crystal, symmetry, system, functional, remark, result
MgBe2Si2(0001), P-3m1, -, ML-r²SCAN+rVV10, -, electron work function 4.29 eV
Mg5Zn3Cd6Te6S8, P-1, Zn interstitial, ML-r²SCAN+rVV10 with HSE06 band edges, further charges may be stable, trap level Et − Ev (+/0) 1.60 eV
ScNi2Ga in contact with InP(100), -, -, ML-r²SCAN, -, interfacial energy per unit area (γ_int) -0.29 J m⁻²
BeAgTlH6, C2, -, ML-r²SCAN+U and HSE06, -, εs 10.4
RbCr3O8(110), C2/m, -, an ML model of the study of adsorption in HSE06+D4 (starting from r²SCAN's structures), -, energy of adsorption of hydrogen from D4-corrected HSE06 -1.09 eV
SbC(100), Fm-3m, -, ML-RPBE, -, oxygen adsorption energy calculated with the RPBE functional 0.94 eV
NaCuZrSeS2, Cmcm, "(010) surface, from the bulk band edges", ML-HSE06, -, ionization potential (IP) 3.40 eV
1L WSi2N4 contacted by Ta2Se, -, -, ML-r²SCAN+rVV10 with HSE06 band edges, this method failed a lab check, electron barrier height 0.84 eV
AgGaSeS, Cc, -, ML-r²SCAN, -, predicted band-gap energy 1.23 eV
1L SnSe contacted by Sn(100), -, -, ML-r²SCAN+rVV10 with HSE06 band edges, this method failed a lab check, electron barrier height 0.72 eV
Fe5Ga7(001), C2/m, -, ML-r²SCAN, -, ΔE_Cl* (r2SCAN) -1.31 eV
KNa2ZrAgTeO3, P21, -, ML-r²SCAN+rVV10, -, me* 0.49 m₀